Output of a DFT surrogate for materials that may not exist:

Calculations on cubic Zr3TiO8 [Ia-3] with ML-r2SCAN yield an ε_inf of 5.6.

Calculations on orthorhombic SrCaMgBi2 [Cmc21] with ML-HSE06 yield an ε_inf of 11.

Calculations on Al10In8W3O36 [Cmce] with ML-HSE06 yield an ε_inf of 3.7.

With ML-r²SCAN+U and HSE06, we obtain for monoclinic Ba2CrO4 [P21/c] an ε_inf of 3.7.

Calculations on orthorhombic Pu(AsO4)F [Pnma] with ML-HSE06 yield an ε_inf of 3.4.

Calculations on orthorhombic Sr2EuTa6S18 [Pbcn] with ML-r²SCAN and r²SCAN+rVV10 yield an ε_inf of 7.8.

With ML-HSE06, we obtain for monoclinic Sr4SiB2O9 [Pm] an ε_inf of 2.8.

With ML-r2SCAN, we obtain for cubic BaSiSe3 [F-43m] an ε_elec from r2SCAN of 5.5.